Estimates only: a machine-learned model predicted what each named method would give, and no value below is a calculation or measurement. Some random noise has been added.

The binding energy (positive if they attract) (between neutral defects) that ML-estimated HSE assigns to the niobium–palladium complex (Nb_Ga–Pd_i) in 3C-GaP is about 0.71 eV.
The ML-estimated r²SCAN number for the relaxed separation work of an overlayer of Ta(110) on ZrO2-terminated BaZrO3(001) with S at an areal density of 7.1 nm^-2 at the buried interface (remark: not checked against measurements) is 0.3 J/m2.
Within ML-estimated HSE, the Eb for neutral pair from neutral constituents (isolated defects minus complex) for Ag_i–Cu_i in GaSb comes to 0.33 eV.
The ML-estimated r²SCAN result for the work of separation (relaxed separated slabs minus the joined interface, per unit area, with the impurity on its preferred side) of Cu(001)/N-terminated tungsten carbide-type TaN(0001) with 4.8 F atoms per square nanometre between film and substrate (remark: not checked against measurements) is 0.9 J/m2.
We report the ML-estimated HSE binding energy (positive if they attract) (between neutral defects) for a scandium–vacancy defect pair (Sc(Hf)–Va(Hf)) in HfSiO₄ (hafnium silicate) (No. 141) as about -0.3 eV.
At the ML-estimated HSE level, the E_b (neutral pair from neutral constituents, positive = bound) for a nearest-neighbor Bi_Si–Hf_Si pair in elemental silicon is about 1.3 eV.
If ML-estimated r2SCAN+rVV10 is used for the Sn(100)/Li2O(111) interface with 9.4e14 atoms/cm² of H (remark: this method failed a lab check: a work of adhesion's change between two substrates), the resulting relaxed work of adhesion is about 0.4 J/m2.
The segregation energy obtained with ML-estimated r²SCAN for Sb on the Si sublattice where Er3Si5 (AlB2 type with ordered vacancies) meets Si(110) (remark: an idealized interface) is -0.9 eV.
In the ML-estimated HSE description of a pair made of O at the C position and a H interstitial defect (O_C–H_i) in 3C-silicon carbide, the binding energy (positive if they attract) (between neutral defects) is 1.9 eV.
For a Co_i-Na_i pair in ZnO, the ML-estimated HSE E_bind for neutral pair from neutral constituents (positive if bound) is 1.0 eV.
System: the Ag_Hf–Ba_Si pair in zircon-type hafnium silicate; functional: ML-estimated HSE; binding energy (positive if they attract) (between neutral defects): 0.6 eV.
Based on ML-estimated HSE, the E_bind (neutral pair from neutral constituents, > 0 is attractive) for the complex formed by W substituting for In and a P vacancy (W_In–V_P) in indium(III) phosphide is estimated at 0.1 eV.
The ML-estimated HSE number for the association energy (neutral pair from neutral constituents, energy cost of separating the pair) of the gallium-rhenium pair (GaGe–ReGe) in Ge is 0.0 eV.
